ML estimates for materials that may not exist.

We ran ML-r2SCAN+rVV10 on Ag(100) [Fm-3m] deposited on Nd<sub>2</sub>O<sub>2</sub>Te(103) [I4/mmm], coincidence cell 4 (remark: this method failed a lab check) and found that its work of separation is 0.99 J/m².
We ran ML-r2SCAN+rVV10 on MgWO<sub>4</sub>(110) [P2/c] deposited on BP(110) [F-43m] (remark: this method failed a lab check) and found that its work of separation is 1.02 J/m².
When Ba<sub>2</sub>OTe(001) [P4/nmm] deposited on Al<sub>2</sub>O<sub>3</sub>(11-23) [R-3c] is calculated with ML-r2SCAN+rVV10 (remark: this method failed a lab check), the work of separation is 1.13 J/m².
We ran ML-r2SCAN+rVV10 on TiN(100) [Fm-3m] deposited on LiCl(100) [Fm-3m] (remark: this method failed a lab check) and found that its work of separation is 0.43 J/m².